Mo$_8$NaSb (P4/nmm, tetragonal)
functional: ML-r2SCAN+rVV10
C11: 312 GPa

BaPdAu2 (R-3m)
functional: ML-DFT (r2SCAN)
C11: 124 GPa

Ag$_9$Sr$_3$Ba$_4$ (P4/mmm, tetragonal)
functional: ML-DFT (r2SCAN)
C11: 46 GPa

Fe$_3$Ni$_2$B$_{15}$Pt$_4$Rh$_6$ (P4/mmm, tetragonal)
functional: ML-DFT (r2SCAN)
C11: 403 GPa